Estimated by a model fitted to DFT

Formula & Functional & Remark & Work of separation [J/m^2] \\
\hline
hexagonal La (0001) on a SnO (001) substrate & ML-r2SCAN+rVV10 & this method failed a lab check: work of separation & 0.93 \\
Al (111) on a V$_{6}$Si$_{5}$ (110) substrate & ML-r2SCAN+rVV10 & - & 2.93 \\